Surrogate-model predictions

| Formula | Theory | Interface separation energy [J/m^2] |
|---|---|---|
| P6₃/mmc Er (0001)/P4₂/mnm V₈N (100) stack | ML-estimated r2SCAN+rVV10 | 3.7 |